the cubic YN(100)/hexagonal Li₃P(10-10) heterojunction was studied in ML-r2SCAN+rVV10 with HSE06 band edges, where its conduction band discontinuity ΔEc (positive if higher in YN) equals -0.45 eV.